{"compound": "interface of Al0.25In0.75P with cadmium sulfide, (110) orientation, at the in-plane lattice constant of In0.1875Al0.1875Ga0.625As", "method": "ML-HSE06+SOC", "remark": "this method failed a lab check", "valence band offset of In0.75Al0.25P with respect to CdS [eV]": 0.79}
{"compound": "Pb3V2O8", "space_group": "C2", "system": "(20-1) surface, from the bulk band edges", "method": "ML-HSE06 hybrid DFT", "IP [eV]": 6.49}
{"compound": "AlNi6Ta5", "space_group": "Immm", "method": "ML-r2SCAN meta-GGA", "bare plasma frequency ωpl [eV]": 3.45}
{"compound": "Sc2Ge2O7", "space_group": "C2/m", "system": "Nb on Ge's site", "method": "ML-DD-RSH-CAM", "remark": "further charges may be stable", "(+/0) level relative to the valence band maximum [eV]": 5.56}
{"compound": "Mn5CaC4", "space_group": "Immm", "system": "neutral V_Mn, Mn-rich", "method": "ML-r2SCAN meta-GGA", "defect formation energy [eV]": 2.05}
{"compound": "Nd2AgSi3", "space_group": "Imm2", "method": "ML-r2SCAN meta-GGA", "ΔHf [eV atom⁻¹]": -0.70}
{"compound": "platinum/O-terminated diamond (110) stack", "method": "ML-r²SCAN with HSE06 band edges", "remark": "this method failed a lab check", "Schottky barrier to the conduction band [eV]": 2.82}
{"compound": "Dy5Mg24", "space_group": "I-43m", "system": "neutral V_Mg, Mg-rich", "method": "ML-r2SCAN meta-GGA", "defect formation energy [eV]": 0.90}
{"compound": "amorphous Ta66Al30Cu4 oxynitride with 46% N", "method": "ML-r²SCAN with HSE06's shift", "remark": "a learned potential made the glass; this method failed a lab check", "predicted optical band gap Eg from the Tauc plot [eV]": 3.34}
{"compound": "La2AlRhO6", "space_group": "P21/c", "method": "ML-G0W0 with spin-orbit coupling", "predicted band gap Eg [eV]": 3.27}
{"compound": "AgGe2AlO6", "space_group": "C2/c", "method": "ML-HSE06 hybrid DFT", "predicted band gap Eg [eV]": 3.31}
{"compound": "Y2Ag3ScS6", "space_group": "P4/mmm", "method": "ML-r²SCAN and HSE06", "ε∞": 6.99}